* CoSi (110)/Y3Al5O12 (110) contact: ML-r2SCAN+rVV10 with HSE06 band edges (remark: this method failed a lab check) Schottky barrier to the conduction band 2.15 eV
* SiTe2 (0001)/KSnAs (10-10) contact: ML-r2SCAN+rVV10 with HSE06 band edges (remark: this method failed a lab check) Schottky barrier to the conduction band 1.01 eV
* Fm-3m LaH2(111) on Pnma YF3(010): ML-r2SCAN+rVV10 with HSE06 band edges (remark: this method failed a lab check) Schottky barrier to the conduction band 2.24 eV
* Ni3N (0001)/InP (100) contact: ML-r2SCAN+rVV10 with HSE06 band edges (remark: this method failed a lab check) Schottky barrier to the conduction band 0.55 eV
* Pd (100)/Bi2O2Se (112) contact, fit 2: ML-r2SCAN+rVV10 with HSE06 band edges (remark: this method failed a lab check) Schottky barrier to the conduction band -0.20 eV
* NbSi2 (10-10)/Nd2S3 (101) contact, fit 3: ML-r2SCAN+rVV10 with HSE06 band edges (remark: this method failed a lab check; 4f levels left out) Schottky barrier to the conduction band -0.10 eV
* Pd5B2 (100)/BeSiN2 (100) contact: ML-r2SCAN+rVV10 with HSE06 band edges (remark: this method failed a lab check) Schottky barrier to the conduction band 3.96 eV
* Cu2SnTe3 (010)/orthorhombic BaS (100) contact: ML-r2SCAN+rVV10 with HSE06 band edges (remark: this method failed a lab check) Schottky barrier to the conduction band 1.39 eV
* Ag (111)/LaSeF (10-10) contact: ML-r2SCAN+rVV10 with HSE06 band edges (remark: this method failed a lab check) Schottky barrier to the conduction band 0.70 eV
* Cr (110)/CaIn2P2 (10-10) contact: ML-r2SCAN+rVV10 with HSE06 band edges (remark: this method failed a lab check) Schottky barrier to the conduction band 1.36 eV
* hexagonal NbN (10-10)/YGaAs2 (100) [P-4m2] [zincblende (110)] contact: ML-r2SCAN+rVV10 with HSE06 band edges (remark: this method failed a lab check) Schottky barrier to the conduction band 0.41 eV
* P63/mmc Sr(10-11) on P212121 ZnO2H2(010): ML-r2SCAN+rVV10 with HSE06 band edges (remark: this method failed a lab check) Schottky barrier to the conduction band 0.28 eV
* RhTe (10-11)/hexagonal Si3N4 (10-10) contact: ML-r2SCAN+rVV10 with HSE06 band edges (remark: this method failed a lab check) Schottky barrier to the conduction band 4.16 eV
* I4/m Zr5Te4(110) on R3m GeTe(11-20): ML-r2SCAN+rVV10 with HSE06 band edges (remark: this method failed a lab check) Schottky barrier to the conduction band 0.45 eV
* Cmcm ZrGe2(001) on C2/c Ba2ZnO3(010): ML-r2SCAN+rVV10 with HSE06 band edges (remark: this method failed a lab check) Schottky barrier to the conduction band 2.84 eV
* Ag (111)/SrSnO3 (001) [P212121] contact, fit 2: ML-r2SCAN+rVV10 with HSE06 band edges (remark: this method failed a lab check) Schottky barrier to the conduction band 0.62 eV
* P63/mmc Nb4AlC3(0001) on F-43m GaP(100), fit 2: ML-r2SCAN+rVV10 with HSE06 band edges (remark: this method failed a lab check) Schottky barrier to the conduction band 1.40 eV
* Mg (10-10)/WO3 (001) contact: ML-r2SCAN+rVV10 with HSE06 band edges (remark: this method failed a lab check) Schottky barrier to the conduction band -0.98 eV
* W2C (010)/rhombohedral BaTiO3 (11-20) contact: ML-r2SCAN+rVV10 with HSE06 band edges (remark: this method failed a lab check) Schottky barrier to the conduction band 0.28 eV
* ScPt3 (100)/GaP (100) contact, fit 3: ML-r2SCAN+rVV10 with HSE06 band edges (remark: this method failed a lab check) Schottky barrier to the conduction band 1.52 eV
* YZn (100)/InGaSb2 (001) [zincblende (100)] contact: ML-r2SCAN+rVV10 with HSE06 band edges (remark: this method failed a lab check) Schottky barrier to the conduction band -0.02 eV
* R-3m Ti8C5(0001) on Amm2 BaTiO3(010): ML-r2SCAN+rVV10 with HSE06 band edges (remark: this method failed a lab check) Schottky barrier to the conduction band 0.15 eV
* Fm-3m Pd(110) on F-43m InP(110): ML-r2SCAN+rVV10 with HSE06 band edges (remark: this method failed a lab check) Schottky barrier to the conduction band 0.49 eV
* Im-3m Cs(110) on P-4m2 InGaP2(112) [zincblende (110)]: ML-r2SCAN+rVV10 with HSE06 band edges (remark: this method failed a lab check) Schottky barrier to the conduction band 0.57 eV